Properties predicted by machine learning for possibly hypothetical materials.

[ML-r2SCAN with HSE06's shift] a-Ge53Sb13Te34 (remark: a learned potential made the glass; this method failed a lab check): predicted Tauc-plot optical bandgap = 0.32 eV
[ML-r2SCAN with HSE06's shift] a-Si0.82Zr0.12Al0.06O1.09N0.587 (remark: a learned potential made the glass; this method failed a lab check): predicted Tauc-plot optical bandgap = 4.08 eV
[ML-r2SCAN with HSE06's shift] a-Sn60Si20S20 (at.%) (remark: a learned potential made the glass; this method failed a lab check): predicted Tauc-plot optical bandgap = 0.30 eV
[ML-r2SCAN with HSE06's shift] a-(HfO2)0.755(SiO2)0.181(La2O3)0.064 (remark: a learned potential made the glass; this method failed a lab check): predicted Tauc-plot optical bandgap = 5.68 eV
[ML-r2SCAN with HSE06's shift] a-(SnO2)0.565(GeO2)0.22(SiO2)0.168(P2O5)0.047 (remark: a learned potential made the glass; this method failed a lab check): predicted Tauc-plot optical bandgap = 3.16 eV
[ML-r2SCAN with HSE06's shift] a-(SiO2)0.64(MgO)0.19(SrO)0.17 (remark: a learned potential made the glass; this method failed a lab check): predicted Tauc-plot optical bandgap = 6.32 eV
[ML-r2SCAN with HSE06's shift] a-(SnO2)0.85(ZnO)0.1(MgO)0.05 (remark: a learned potential made the glass; this method failed a lab check): predicted Tauc-plot optical bandgap = 2.21 eV
[ML-r2SCAN with HSE06's shift] a-Ge13Sb67S20 (remark: a learned potential made the glass; this method failed a lab check): predicted Tauc-plot optical bandgap = 0.27 eV
[ML-r2SCAN with HSE06's shift] a-(Y2O3)0.439(SiO2)0.485(Li2O)0.076 (remark: a learned potential made the glass; this method failed a lab check): predicted Tauc-plot optical bandgap = 5.96 eV
[ML-r2SCAN with HSE06's shift] a-Sb6Te44S50 (remark: a learned potential made the glass; this method failed a lab check): predicted Tauc-plot optical bandgap = 0.73 eV
[ML-r2SCAN with HSE06's shift] a-(ZrO2)0.876(Al2O3)0.101(Ta2O5)0.022 (remark: a learned potential made the glass; this method failed a lab check): predicted Tauc-plot optical bandgap = 5.11 eV
[ML-r2SCAN with HSE06's shift] a-In25Ag18Te21Se36 (remark: a learned potential made the glass; this method failed a lab check): predicted Tauc-plot optical bandgap = 0.81 eV
[ML-r2SCAN with HSE06's shift] a-(Ta2O5)0.434(TiO2)0.45(Nb2O5)0.116 (remark: a learned potential made the glass; this method failed a lab check): predicted Tauc-plot optical bandgap = 4.29 eV
[ML-r2SCAN with HSE06's shift] a-(P2O5)0.85(Al2O3)0.15 (remark: a learned potential made the glass; this method failed a lab check): predicted Tauc-plot optical bandgap = 7.52 eV
[ML-r2SCAN with HSE06's shift] a-B0.71Si0.29O0.658N0.658 (remark: a learned potential made the glass; this method failed a lab check): predicted Tauc-plot optical bandgap = 4.87 eV
[ML-r2SCAN with HSE06's shift] a-(ZrO2)0.818(Ta2O5)0.105(SrO)0.077 (remark: a learned potential made the glass; this method failed a lab check): predicted Tauc-plot optical bandgap = 4.97 eV
[ML-r2SCAN with HSE06's shift] amorphous Al75Sr25 oxynitride with 27% N (remark: a learned potential made the glass; this method failed a lab check): predicted Tauc-plot optical bandgap = 4.24 eV
[ML-r2SCAN with HSE06's shift] a-Si5Sb33Se62 (remark: a learned potential made the glass; this method failed a lab check): predicted Tauc-plot optical bandgap = 1.51 eV
[ML-r2SCAN with HSE06's shift] amorphous W64Si36 oxide (remark: a learned potential made the glass; this method failed a lab check): predicted Tauc-plot optical bandgap = 4.18 eV
[ML-r2SCAN with HSE06's shift] a-(SiO2)0.63(K2O)0.199(Al2O3)0.171 (remark: a learned potential made the glass; this method failed a lab check): predicted Tauc-plot optical bandgap = 6.03 eV
[ML-r2SCAN with HSE06's shift] amorphous Si43Nb30Sr27 oxide (remark: a learned potential made the glass; this method failed a lab check): predicted Tauc-plot optical bandgap = 4.69 eV
[ML-r2SCAN with HSE06's shift] a-Ge41As17S42 (remark: a learned potential made the glass; this method failed a lab check): predicted Tauc-plot optical bandgap = 1.01 eV
[ML-r2SCAN with HSE06's shift] a-Ge10Te79Se11 (remark: a learned potential made the glass; this method failed a lab check): predicted Tauc-plot optical bandgap = 0.61 eV
[ML-r2SCAN with HSE06's shift] a-Zr31Si21As12Se36 (remark: a learned potential made the glass; this method failed a lab check): predicted Tauc-plot optical bandgap = 1.95 eV
[ML-r2SCAN with HSE06's shift] a-(Al2O3)0.852(PbO)0.148 (remark: a learned potential made the glass; this method failed a lab check): predicted Tauc-plot optical bandgap = 4.77 eV
[ML-r2SCAN with HSE06's shift] amorphous Y53Ta47 oxide (remark: a learned potential made the glass; this method failed a lab check): predicted Tauc-plot optical bandgap = 5.00 eV
[ML-r2SCAN with HSE06's shift] amorphous Te24Se76 (remark: a learned potential made the glass; this method failed a lab check): predicted Tauc-plot optical bandgap = 1.02 eV
[ML-r2SCAN with HSE06's shift] a-(WO3)0.561(Ta2O5)0.273(Nb2O5)0.165 (remark: a learned potential made the glass; this method failed a lab check): predicted Tauc-plot optical bandgap = 4.08 eV
[ML-r2SCAN with HSE06's shift] amorphous W73Zr27 oxide (remark: a learned potential made the glass; this method failed a lab check): predicted Tauc-plot optical bandgap = 4.13 eV
[ML-r2SCAN with HSE06's shift] a-(Bi2O3)0.313(WO3)0.507(Y2O3)0.179 (remark: a learned potential made the glass; this method failed a lab check): predicted Tauc-plot optical bandgap = 3.79 eV
[ML-r2SCAN with HSE06's shift] amorphous Te85Bi11Si4 oxide (remark: a learned potential made the glass; this method failed a lab check): predicted Tauc-plot optical bandgap = 3.59 eV
[ML-r2SCAN with HSE06's shift] a-(Nb2O5)0.613(TiO2)0.194(GeO2)0.113(SiO2)0.081 (remark: a learned potential made the glass; this method failed a lab check): predicted Tauc-plot optical bandgap = 4.19 eV